Surrogate-model predictions

bixbyite Y₂O₃ [Ia3̄], Mn–vacancy pair moving on the Y sublattice, 1+ charge state; ML-r²SCAN; migration barrier: 2.97 eV
C [Fd-3m], Cu migration by the interstitial mechanism, diamond-cubic, charge +2; ML-estimated r²SCAN; migration barrier: 0.59 eV
3C-SiC [F4̄3m], Nᵢ diffusion, 1- charge state; ML-r²SCAN; migration barrier: 2.29 eV
InGaAs2 [P-4m2], Mn migration by the interstitial mechanism, ordered zinc-blende, charge +1; surrogate r²SCAN; migration barrier: 0.38 eV
zinc-blende BN [F4̄3m], Luᵢ diffusion, 1+ charge state; surrogate r²SCAN; migration barrier: 1.93 eV
zircon-type ZrSiO₄ [I4₁/amd], Nᵢ diffusion, 1- charge state; ML-predicted HSE; migration barrier: 1.4 eV
bixbyite In₂O₃ [Ia3̄], Cu–vacancy pair moving on the In sublattice, 4- charge state; estimated r²SCAN; migration barrier: 1.94 eV
zinc-blende CdTe [F4̄3m], Ti–vacancy pair moving on the Cd sublattice, 1- charge state; estimated r²SCAN; migration barrier: 1.37 eV
Cu2O [Pn-3m], Ta migration by the interstitial mechanism, cuprite, charge +5; surrogate HSE; migration barrier: 1.43 eV
rutile GeO₂ [P4₂/mnm], Nᵢ diffusion, 3- charge state; ML-predicted HSE; migration barrier: 1.81 eV
zinc-blende AlAs [F4̄3m], Cl–vacancy pair moving on the As sublattice, 1- charge state; estimated HSE; migration barrier: 2.78 eV
zinc-blende GaP [F4̄3m], Mnᵢ diffusion, 1+ charge state; ML-HSE; migration barrier: 0.59 eV